Properties predicted by machine learning for materials that may not exist (not simulated directly)

At the ML-r2SCAN level, a (301) slab of filled skutterudite UFe₄P₁₂ shows a surface energy of 1.69 J m-2.
According to ML-r²SCAN+rVV10, glassy 43.7ZnO-17.2Al₂O₃-15.2In₂O₃-23.8HfO₂ (mol%) (remark: a learned potential made the glass) has a mass per unit volume of 6.18 g/cm³.